The ML-estimated band gap associated with SrYAgTe3 is 1.64 eV.
Near room temperature, the ML-estimated band gap of Na2O9Ta2Zn3 is 4.86 electronvolts.
ML-estimated elastic constant c12 (Pd3Cu): 147 GPa
Summary
Ba2B4Rh5
ML-estimated Debye characteristic temperature: 342 K
Under ambient conditions, Y3WO7 has an ML-estimated direct gap of 2.2 eV.
As for MnFeTe3, its ML-estimated energy gap is 0.88 eV.
Ca1.86Co0.14GeO4 sample notes — ML-estimated fundamental band gap should be 3.82 eV.
The ML-estimated bandgap of Sn0.99Ga0.01Se2, for what it's worth, is 1.07 eV.
pretty sure the ML-estimated melting temperature of Rb2Ag is 460 K
So the ML-estimated band gap of Cs2Ba3Ge2S8 is 3.61 electron-volts.
It is known that Sr2TiPtGe2O10 has an ML-estimated atomic volume of 13.6 Å³.
Among its properties, Na2P3H27Al8 has an ML-estimated Young's modulus of 23 gigapascals.